Estimated by a model fitted to DFT

Crystal; Method; Remark; Work of separation [J/m²]
Pm-3m YMg(110) on Fm-3m KF(100); estimated r2SCAN+rVV10; this method failed a lab check: work of separation; 0.49